{"formula": "InAsIrAuS3", "sg": "Amm2", "xc": "ML-r2SCAN", "estimated band gap Eg [eV]": 0.4}
{"formula": "As₂SbSe", "sg": "R3̄m, No. 166", "case": "(0001) facet", "xc": "ML-r2SCAN+rVV10", "surface energy γ [J/m^2]": 0.2}